According to ML-HSE06 + spin-orbit coupling, a GaSb/In0.4375Al0.5625As heterostructure, strained to In0.25Al0.75Sb (001) has an estimated bandgap of In0.4375Al0.5625As of 0.60 eV.
According to ML-HSE06 + spin-orbit coupling, In0.75Al0.25As0.375P0.625/Al0.5Ga0.5As0.25Sb0.75 on InP(001) has an estimated bandgap of Al0.5Ga0.5As0.25Sb0.75 of 1.2 eV.
According to ML-HSE06 + spin-orbit coupling, an Al0.1875Ga0.8125Sb/In0.125Al0.625Ga0.25N heterostructure, strained to GaN (0001) has an estimated bandgap of In0.125Al0.625Ga0.25N of 3.3 eV.
According to ML-HSE06 + spin-orbit coupling, In0.125Ga0.875As/Ge on GaAs(001) has an estimated bandgap of Ge of 0.7 eV.
According to ML-HSE06 + spin-orbit coupling, a GaAs/In0.3125Al0.6875As0.125P0.875 heterostructure, strained to GaP (001) has an estimated bandgap of In0.3125Al0.6875As0.125P0.875 of 1.8 eV.
At the ML-HSE06 + spin-orbit coupling level, an In0.4375Ga0.5625As/In0.3125Ga0.6875As heterostructure, strained to GaAs (001) shows an estimated bandgap of In0.3125Ga0.6875As of 0.9 eV.
According to ML-HSE06 + spin-orbit coupling, a Si0.59375Ge0.40625/Si0.5625Ge0.4375 heterostructure, strained to Si0.63Ge0.37 (110) has an estimated bandgap of Si0.5625Ge0.4375 of 1.0 eV.
At the ML-HSE06 + spin-orbit coupling level, Si0.5Ge0.375Sn0.125/Si0.84375Ge0.15625 on Ge(001) shows an estimated bandgap of Si0.84375Ge0.15625 of 0.50 eV.